ML-r²SCAN gives Mg4Te3S (Pmm2, orthorhombic) an ion-clamped dielectric constant (r²SCAN) of 4.81.
ML-r²SCAN predicts that SrAg2SiO4 (I-42m, tetragonal) has an ion-clamped dielectric constant (r²SCAN) of 3.95.
ML-r2SCAN and r2SCAN+rVV10 gives AlLiGeTe4 (I-4, tetragonal) an electronic part of the relative permittivity (ε_el) of 7.90.
ML-HSE predicts that SrLiN (P6_3/mmc, hexagonal) has an electronic part of the relative permittivity (ε_el) of 5.48.
ML-HSE predicts that Rb2In2B2P4O18H2 (P-1, triclinic) has an electronic part of the relative permittivity (ε_el) of 2.51.
ML-r²SCAN predicts that Ca3SrBa4Ge4 (Pmc2_1, orthorhombic) has an electronic part of the relative permittivity (ε_el) of 14.4.
ML-r2SCAN and HSE06 gives PtNiO3 (P-1, triclinic) an electronic part of the relative permittivity (ε_el) of 6.60.
ML-r²SCAN gives V5CdRb4O15I (P4, tetragonal) an electronic part of the relative permittivity (ε_el) of 3.56.